Estimates from a network trained on simulations (not simulated directly)

[ML-DFT (r2SCAN)] crystalline NbScC2 on amorphous Al2O3 (remark: a learned potential made the glass; this method failed a lab check): effective work function = 4.19 eV
[ML-DFT (r2SCAN)] BYPuO₆ (P3m1, no. 156): predicted energy gap = 0.85 eV
[ML-DFT (r2SCAN)] RuY/amorphous HfO₂ stack (remark: a learned potential made the glass): unrelaxed work of separation = 3.25 J/m²
[ML-DFT (r2SCAN)] silicon magnesium titanium oxide glass (Si₀.₆₇Mg₀.₂₄Ti₀.₀₉O₁.₇₆) (remark: a learned potential made the glass): ΔEf = -2.93 eV per atom
[ML-DFT (r2SCAN)] RbLi6VO6 (R-3m), (10-11) surface: specific surface energy = 0.54 J/m²
[ML-DFT (r2SCAN)] Y6Sc3Fe12B13 (P63/mcm): ΔEf = -0.35 eV per atom
[ML-r2SCAN+rVV10] AgZnGaTe₃ (Cm, no. 8): effective hole mass = 0.41 mₑ
[ML-DFT (r2SCAN)] Sr₂La₄ScCo₅ (P4₂/mnm, no. 136): bulk modulus B0 = 36.6 GPa
[ML-r2SCAN+rVV10 with HSE06 band edges] Pb(111)/1L-SnS₂ (remark: this method failed a lab check): Schottky barrier height for electrons = 0.16 eV
[ML-DFT (r2SCAN)] Ti3Ga4 (Cm): predicted energy gap = 0.00 eV
[ML-DFT (r2SCAN)] silicon strontium barium oxide glass (Si₀.₅Sr₀.₄₁Ba₀.₀₉O₁.₅) (remark: a learned potential made the glass): predicted band gap Eg including band-tail states = 4.19 eV
[ML-DFT (r2SCAN)] Rh₅Pt(0 0 1) surface (Cmmm, no. 65): DFT-r2SCAN adsorption energy of atomic oxygen = 0.26 eV
[ML-DFT (PBEsol)] Fe₅RuAl₆ (P2/m, no. 10): bulk resistivity at room temperature = 52 uOhm cm
[ML-DFT (r2SCAN)] ZrSi₂O₇ (P2₁, no. 4): effective hole mass = 6.1 mₑ
[ML-DFT (r2SCAN)] Sr₆CaHf(BO₃)₆ (R-3, no. 148): average electron effective mass = 1.15 mₑ
[ML-r2SCAN+rVV10] Ge₂MoO₇ (Cmmm, no. 65): modulus of elasticity in shear = 123 GPa
[ML-DFT (r2SCAN)] Zn₂In₂Al₃ (C2/m, no. 12): bare plasma frequency ωpl = 8.63 eV
[ML-r2SCAN+rVV10] Ag6Se4S2O15F12 (P-1): modulus of elasticity in shear = 6.5 GPa
[ML-DFT (r2SCAN)] ErScAl(1 1 0) surface (I4/mmm, no. 139): electron work function = 3.52 eV
[ML-DFT (r2SCAN)] Sr₃LaInW₂O₁₂ (R3m, no. 160): predicted energy gap = 3.51 eV
[ML-DFT (r2SCAN)] ZrMo/amorphous SiO₂ stack (remark: a learned potential made the glass): unrelaxed work of separation = 2.66 J/m²
[ML-DFT (r2SCAN)] TiTa₃Ni₂(0 1 1) surface (Fmm2, no. 42): electron work function = 4.12 eV
[ML-DFT (r2SCAN)] Cr₃Ge₂ (P4/mbm, no. 127): modulus of elasticity in shear = 60 GPa
[ML-r2SCAN with HSE06 band edges] 4H-SiC(0001) contacted by TiFe₂Ga (remark: this method failed a lab check): Schottky barrier height for electrons = 1.11 eV
[ML-DFT (r2SCAN)] Zr₂TcCo (Amm2, no. 38): modulus of elasticity in shear = 46.8 GPa
[ML-r2SCAN+rVV10] stack of two Cu₃Se₂O₆Cl₂ monolayers (remark: this method failed a lab check): separation energy per unit area = 0.270 J/m²
[ML-hybrid DFT (HSE06)] Se-Te-Ge glass (31 at.% Te and 29 at.% Ge, balance Se) (remark: a learned potential made the glass): predicted electronic gap not counting tail states = 1.69 eV
[ML-hybrid DFT (HSE06)] LaAuW2O8 (P3): predicted energy gap = 3.40 eV
[ML-r2SCAN+rVV10] stack of two Pd₃Pb₂Te₂ monolayers (remark: this method failed a lab check): separation energy per unit area = 0.572 J/m²
[ML-DFT (r2SCAN)] CaZn₂F₆ (C2/m, no. 12): average electron effective mass = 0.56 mₑ
[ML-DFT (r2SCAN)] Sc₃TiGa₂(01-11) surface (P-3m1, no. 164): specific surface energy = 1.56 J/m²
[ML-HSE06 with spin–orbit coupling] Hg0.375Mg0.625Se/Al0.375Ga0.625Sb on InAs0.5625P0.4375(001) (remark: this method failed a lab check): VBO (Hg₀.₃₇₅Mg₀.₆₂₅Se relative to Al₀.₃₇₅Ga₀.₆₂₅Sb) = -1.58 eV